tetragonal V2Mg2RaO8 in I4_1/acd, #142
functional: ML-r²SCAN
mean electron effective mass: 9.7 electron masses